A fitted model's guesses for known or invented materials (not calculations):

formula, method, remark, Schottky barrier Φp [eV]
Zr3In/InGaAs2(001), ML-r2SCAN with HSE06 band edges, this method failed a lab check, 0.68
tantalum monoboride/In2AsP(001), ML-r2SCAN with HSE06 band edges, this method failed a lab check, 0.73
"ruthenium diboride/silicon(111), with interfacial C", ML-r2SCAN with HSE06 band edges, this method failed a lab check, 0.45
BaSi6/zinc selenide (001), ML-r2SCAN with HSE06 band edges, this method failed a lab check, 1.82
Zr2Co/4H-SiC(0001), ML-r2SCAN with HSE06 band edges, this method failed a lab check, 2.06
ScRh/boron arsenide (001), ML-r2SCAN with HSE06 band edges, this method failed a lab check, 0.66
"Hf2Cu on Si(110), with segregated Sc", ML-r2SCAN with HSE06 band edges, this method failed a lab check, 0.81
YPb2 on GaN(000-1), ML-r2SCAN with HSE06 band edges, this method failed a lab check, 2.37
V3Pt/6H-SiC(0001), ML-r2SCAN with HSE06 band edges, this method failed a lab check, 2.04
Hf3Si2/4H-SiC(000-1), ML-r2SCAN with HSE06 band edges, this method failed a lab check, 1.94
YGa6 on β-Ga2O3(100), ML-r2SCAN with HSE06 band edges, this method failed a lab check, 4.05
ScCu2Ga on Si(110), ML-r2SCAN with HSE06 band edges, this method failed a lab check, 0.81